Estimates, from a fitted model

Columns: ML-estimated transverse acoustic velocity [km/s]; ML-estimated volume per atom [Å³]
Re0.75I0.25 = 1.97, 18.53
Tb0.8Yb0.2AgGe = 2.42, 20.5
Rb3Ti2V5S18 = 2.14, 24.0